Surrogate-model predictions

surrogate r²SCAN+rVV10 predicts that cubic ZnS(110) grown on rhombohedral perovskite PrAlO₃(112̄0) has a work of separation (WoS) of 1.2 J/m².

surrogate r²SCAN+rVV10 gives orthorhombic BeSiN₂(010) grown on cubic Rb₂Se(111) a work of separation (WoS) of 0.4 J/m².